Predictions of a model fitted to DFT.

ordered Ba0.5Ca0.5F2 [P2_1, #4], calculated at 300 K by ML-r2SCAN -> median lifetime of heat-carrying phonons 4.7 ps
Ga4O8Ti [C2/m, #12], calculated at 300 K by ML-r2SCAN -> median lifetime of heat-carrying phonons 7.5 ps
AgBi8K7Li16O24 [Pmn2_1, #31], calculated at 300 K by ML-r2SCAN -> median lifetime of heat-carrying phonons 8.3 ps
AgIn5S4Se4 [P-42m, #111], calculated at 300 K by ML-r2SCAN+rVV10 -> median lifetime of heat-carrying phonons 13.7 ps
BeIn4As4Se [R3m], at 300 K by ML-r2SCAN+rVV10 -> median lifetime of heat-carrying phonons 65 ps
CeSb2Sr [R-3m, #166], calculated at 300 K by ML-r2SCAN -> median lifetime of heat-carrying phonons 21.8 ps
MgCr2(P2O7)2 [P-1], at 300 K by ML-r2SCAN+U -> median lifetime of heat-carrying phonons 6.3 ps
Ge2In2O8Sr [P-3, #147], calculated at 300 K by ML-r2SCAN -> median lifetime of heat-carrying phonons 8.4 ps